# Machine-learning estimates for known or invented materials (not calculations)

ML-r2SCAN run on La2Au5Sn3 (space group P-4m2) finished: plasma frequency ωp = 3.77 eV